These calculated values have been blurred a little, so none is exact

A defect pair of a C-on-Si antisite defect and a S substitutional on C in 4H-carborundum in P63mc, No. 186 was studied in approximate HSE06 (remark: C_Si–S_C can rearrange into a lower defect), where its trap level E_t − E_v (0/+) equals 1.93 eV.
A defect pair of an Au substitutional and Mn in an interstitial position in elemental silicon was studied in approximate HSE06, where its trap level E_t − E_v (-/0) equals 0.57 eV.
Within approximate HSE06, a defect pair of a Ca substitutional on Al and a Hf substitutional on Al in aluminium nitride is found to have a trap level E_t − E_v (0/+) of 0.13 eV.
Within approximate HSE06, a defect pair of a Si substitutional on Hf and F in an interstitial position in monoclinic hafnium dioxide in P21/c, No. 14 (remark: Si_Hf–F_i(+2) can rearrange into a lower defect; the host may rearrange around Si_Hf–F_i(0); Si_Hf–F_i can rearrange into a lower defect; the host may rearrange around Si_Hf–F_i(+2)) is found to have a trap level E_t − E_v (0/2+) of 0.32 eV.
Within approximate HSE06, a defect pair of an As substitutional on Si and a F substitutional on O in alpha-quartz silicon(IV) oxide in P3221, No. 154 is found to have a trap level E_t − E_v (0/2+) of 1.15 eV.
Within approximate HSE06, a defect pair of a Ti substitutional on Hf and H in an interstitial position in ordered Hf0.5Zr0.5O2 in Pc, No. 7 (alloy with ordered site occupancy) is found to have a trap level E_t − E_v (3-/2-) of 5.13 eV.